Machine-learning estimates, not calculations

alpha-quartz silica, complex formed by a Si vacancy and the K interstitial (V_Si–Kᵢ)
functional: surrogate HSE06 hybrid DFT
remark: shallow levels aren't counted
(-/2-) defect level above the top of the valence band: 4.85 eV

wurtzite AlN (P63mc), Fe on Al's site next to interstitial Mn
functional: ML-HSE06 hybrid DFT
binding energy of the complex (positive if bound) for (Fe_Al–Mnᵢ)⁰ formed from Fe_Al⁰ + Mnᵢ⁰: 1.44 eV

4H-silicon carbide, complex formed by a Pd dopant on a Si site and a vanadium dopant on a Si site
functional: estimated HSE06 hybrid DFT
remark: shallow levels aren't counted
(0/-) defect level above the top of the valence band: 1.34 eV

α-quartz germanium dioxide, Pd interstitial migration, +1 charge state
functional: surrogate r2SCAN meta-GGA
migration barrier: 0.43 eV